Surrogate-model predictions

According to ML-r2SCAN+rVV10, TbZn(100)/niobium phosphide (001) has a work of separation of 3.5 J m⁻².